Predictions of a model fitted to DFT:

Task: estimate the ML-hybrid DFT (HSE06) result for C on Sb's site in TbPtSb (space group F-43m) (remark: further charges may be stable; 4f levels left out).
Answer: transition level above valence band (0/-1) 0.02 eV

Q: What does ML-DFT (r2SCAN) give for the (114) surface of TbPd5In2 (space group I4/mmm)?
A: The adsorption energy of C by r2SCAN is 3.10 eV.

Task: estimate the ML-r2SCAN with HSE06 band edges result for Sr replacing K in KNa3O2 (space group No. 72) (remark: further charges may be stable).
Answer: transition level above valence band (+1/0) 3.34 eV

Task: estimate the ML-DFT (r2SCAN) result for germanium(210) surface (space group No. 51).
Answer: surface energy 0.98 J/m2

Task: estimate the ML-r2SCAN+rVV10 result for a-Si0.57Al0.24Zr0.1B0.09O0.65N0.79 (remark: a learned potential made the glass).
Answer: formation energy -1.95 eV/atom

Q: What does ML-r2SCAN+rVV10 with HSE06 band edges give for Pm replacing Na in NaPrTe2 (space group No. 227) (remark: further charges may be stable; 4f levels left out)?
A: The transition level above valence band (+1/0) is 1.63 eV.

Q: What does ML-r2SCAN with HSE06 band edges give for Dy on Au's site in CaAuO2 (space group C2/m) (remark: further charges may be stable; 4f levels left out)?
A: The transition level above valence band (+1/0) is 1.02 eV.

Q: What does ML-DFT (r2SCAN) give for S3Sc4Te2(201) surface (space group No. 12)?
A: The work function is 3.93 eV.

Task: estimate the ML-r2SCAN+rVV10 result for Ba2Cl6Mg (space group No. 14).
Answer: predicted band gap 6.03 eV

Task: estimate the ML-DFT (r2SCAN) result for AlAsHg2S2(11-20) surface (space group No. 156).
Answer: surface energy 0.33 J/m2

Task: estimate the ML-r2SCAN+rVV10 with HSE06 band edges result for PdS2 monolayer supported on NbN (100) (remark: this method failed a lab check).
Answer: electron barrier 0.80 eV

Task: estimate the ML model of the study of adsorption in HSE06 (starting from r2SCAN's structures) result for B2BiFeO6(10-14) surface (space group No. 148).
Answer: adsorption energy of NH3 by HSE06 -1.00 eV

Q: What does ML-r2SCAN+rVV10 give for BrCl6HTc (space group No. 1)?
A: The predicted band gap is 1.61 eV.

Q: What does ML-DFT (r2SCAN) give for Sr5Rh6O18 (space group Im-3) (remark: without LO-TO splitting)?
A: The highest zone-center phonon is 648 cm-1.

Q: What does ML-r2SCAN with hybrid band edges give for Ge covered by Sc0.7Zn0.3O1.35 (remark: a learned potential made the glass; this method failed a lab check)?
A: The electron barrier is 2.24 eV.

Task: estimate the ML-hybrid DFT (HSE06) result for interstitial O in K2MoO3 (space group No. 147) (remark: further charges may be stable).
Answer: transition level above valence band (0/-1) 1.68 eV